crystal	symmetry	case	functional	remark	result
Fe₃CoSb₈(110)	P2/m, no. 10	-	an ML model of the study of adsorption in HSE06+D4 (starting from r2SCAN's structures)	-	adsorption energy of CO by HSE06+D4 -1.54 eV
CrTa₁₆Mo₇O₄₈(101̄)	P1, no. 1	-	an ML model of the study of adsorption in HSE06 (starting from r2SCAN's structures)	-	adsorption energy of NH3 by HSE06 -1.53 eV
amorphous Ta66B27Ca7 oxide	-	-	ML-DFT-r2SCAN	a learned potential made the glass	static dielectric constant 14.3
TlPdSe	C2/m, no. 12	neutral missing selenium atom, selenium chemical potential at its upper limit	ML-DFT-r2SCAN	-	formation energy 1.86 eV
AlSb₀.₈₇₅As₀.₁₂₅/CdS on GaSb(001)	-	-	ML-HSE06 + spin-orbit coupling	this method failed a lab check	hole barrier from the first layer into the second 1.46 eV
amorphous Sb72Ta28 oxide	-	-	ML-DFT-r2SCAN	a learned potential made the glass	formation energy -2.04 eV/atom
manganese	I4̄3m, no. 217	isolated Sc solute atom	ML-DFT-r2SCAN	-	heat of solution from its element -0.26 eV
stack of two CrGeS₃ monolayers	-	-	ML-r2SCAN+rVV10	this method failed a lab check	work of separation 0.282 J/m²
Rb₃UF₈	I4/mmm, no. 139	-	ML-r2SCAN+U	without LO-TO splitting	highest zone-center phonon frequency 506 cm⁻¹
CdMg₃Se₄	P4̄3m, no. 215	temperature: 300	ML-DFT-r2SCAN	-	mean lattice thermal conductivity with one isotope of each element at 300 K by the Boltzmann equation in r2SCAN 9.8 W/(m K)
amorphous Si49In35Sr16 oxide	-	-	ML-r2SCAN+rVV10	a learned potential made the glass	Young's modulus 75 GPa
ThFe₂AlC	Cmcm, no. 63	-	ML-DFT-r2SCAN	-	estimated band gap 0.00 eV
Sc2TlIn2Ge	P2	-	ML-DFT-r2SCAN	-	shear modulus 33.3 GPa
CsC₂PO₄N₄H₆	Fdd2, no. 43	-	ML-DFT-r2SCAN	-	electronic permittivity by r2SCAN 2.49
C₃H₈BrThPd	P2₁/c, no. 14	-	ML-r2SCAN+rVV10	-	hole mass 3.06 m_e
amorphous W49As30Pb21 oxide	-	-	ML-r2SCAN+rVV10	a learned potential made the glass	formation energy -1.96 eV/atom